Estimates, from a fitted model

Each compound, then its ML-estimated thermal conductivity κ [W/(cm K)]
SmSO4I is 0.020
Ta0.7V0.3Os is 0.18
BaSbSe3 is 0.0057
Tl3SbTe3 is 0.0034
chalcopyrite MgGeSb2 is 0.063
KYW1.98Sb0.02O8 is 0.031
Cd2Ge is 0.12
Ta2Co10Bi6O29 is 0.021
CdBi8Te13 is 0.009
MnAg6Te4 is 0.0030
Sr3La2O5Fe2P2 is 0.022
MnPO3 is 0.037
DyTeCl is 0.017
CsAlSe2 (No. 166) is 0.010
BaAl2SnSe6 is 0.0058
Ni0.76Sr0.24F2 is 0.026